Rough figures, taken from calculations and perturbed at random

wurtzite GaN in P63mc, cadmium replacing a gallium atom next to a fluorine atom at an interstitial site
functional: approximate HSE06
remark: Cd_Ga–F_i can rearrange into a lower defect
-1/-2 transition level relative to the CBM (downward): 2.01 eV